Approximate values from a learned model for real and hypothetical materials (not simulated directly).

With ML-r2SCAN with HSE06 band edges, we obtain for ZnO(000-1) contacted by PtCoO2 (remark: this method failed a lab check) an electron barrier of 1.9 eV. Calculations on the (0001) face of Ti2CaMg (P-3m1) with ML-RPBE yield an adsorption energy of OH by RPBE of -1.9 eV. Calculations on the (10-17) face of PuPa2O7 (R-3m) (from the bulk band edges) with ML-DFT (r2SCAN) yield an ionization potential of 5.9 eV. Calculations on the (001) face of MgRuKAs2 (Pnma) with ML-DFT (r2SCAN) yield a work function of 2.3 eV.